Neither calculated nor measured, every value below is a machine-learned model's estimate of what the named method would find. Some random noise has been added.

For the Cd–Na complex (Cd(Si)–Na(Si)) in alpha-quartz silicon dioxide, the surrogate HSE06 complex binding energy (neutral pair from neutral constituents, positive = bound) is 4.72 eV.
Question: For a complex of substitutional P on the O site and substitutional N on the O site in MgO (Fm-3m), what is the binding energy (positive if they attract) (between neutral defects) in surrogate HSE06? Answer: -0.4 eV.
Surrogate HSE06 association energy for neutral defects (energy cost of separating the pair) for a Ga–Nb defect pair (GaSc–NbSc) in cubic Sc2O3: 0.96 eV.
The surrogate HSE06 functional places the E_bind (positive means attraction) for neutral pair from neutral constituents for Al on In's site next to interstitial Ru in bixbyite In2O3 (Ia-3) at 0.4 eV.
Surrogate HSE06 puts the pairing energy (neutral defects, > 0 is attractive) for an interstitial C atom adjacent to Sr replacing Ge in α-quartz GeO2 (P3121) at 3.85 eV.
Applied to the (Zr(Ga)–Ti(i)) defect complex in InGaZnO4 (P2/m, monoclinic, ordered alloy phase), surrogate HSE06 gives the binding energy (positive if they attract) (between neutral defects) as -0.1 eV.
At the surrogate HSE06 level, the binding energy of the complex (neutral pair from neutral constituents, positive = bound) for the (Cr_La–Nᵢ) defect complex in hexagonal lanthanum sesquioxide (P3̄m1, #164) is about 2.6 eV.
